## Cs2KCd2F7 in I4/mmm
ML-r2SCAN + SOC results
k-linear conduction-band spin-splitting coefficient: 0.000 eV Å